Zr4ScAl5CuRh2 [P1] by ML-r2SCAN => formation energy per atom -0.7 eV atom⁻¹
Pt₃Te₄ on top of CdS(101̄0) by ML-r2SCAN => energy per unit interface area 0.7 J m⁻²
amorphous As14Si22Sb13Te44Se7 by ML-r2SCAN+D3 (remark: a learned potential made the glass) => estimated gap without tail states 1.3 eV
crystalline Nb₃HfN₄ in contact with a-ZrO₂ by ML-r2SCAN (remark: a learned potential made the glass; this method failed a lab check) => effective work function (EWF) 3.6 eV
Nd [P63/mmc] by ML-r2SCAN => electron-phonon resistivity at 300 K 61 micro-ohm cm
interface of MgS₁₋ₓTeₓ (x = 0.875) with CdₓMg₁₋ₓTe (x = 0.5), strained to CdTe (001) by ML-HSE06 with spin–orbit coupling (remark: this method failed a lab check) => valence-band edge of MgS₀.₁₂₅Te₀.₈₇₅ above that of Cd₀.₅Mg₀.₅Te -0.3 eV
Ba2Pt2WBi [I-42d] by ML-r2SCAN (remark: without LO-TO splitting) => ω_max(Γ) 193 cm⁻¹
Pm3̄m ScPt₃(100)/R3̄m RbLaSe₂(101̄4) stack by ML-r2SCAN+rVV10 (remark: this method failed a lab check) => ideal work of separation 1.4 J m⁻²
AlPd₂Sr₂ [C2/c, #15], neutral Al vacancy (V_Al), Al-rich by ML-r2SCAN => formation energy 2.2 eV
amorphous Si–Li–Al–O (24.6 at.% Si, 6.8 at.% Li, 6.4 at.% Al and 62.2 at.% O) by ML-r2SCAN (remark: a learned potential made the glass) => ε_s 5.1
(211)-oriented RhNiTiMg surface [F4̄3m, #216] by ML-r2SCAN => γ_surf 1.8 J m⁻²
1L WSe₂ in contact with VS₂ by ML-r2SCAN+rVV10 with HSE06 band edges (remark: this method failed a lab check) => Schottky barrier height for electrons 1.7 eV
Mg2VO2(MnO3) [Pbam] by ML-r2SCAN+U and HSE06 => electronic contribution to the dielectric constant 4.3
R-3m KSmS2(10-14) on R-3m LiRhO2(10-14) by ML-r2SCAN+rVV10 with HSE06 band edges (remark: 4f levels left out) => valence-band edge of KSmS₂ above that of LiRhO₂ -0.3 eV
(100)-oriented Fe₃Zn₅In₂ surface [P4/mmm, #123] by ML-r2SCAN => γ_surf 1.1 J m⁻²
CuZn(110)/Zr-terminated Zr₂SnC(0001) (211 MAX structure) interface by ML-r2SCAN+rVV10 (remark: this method failed a lab check) => ideal work of separation 3.7 J m⁻²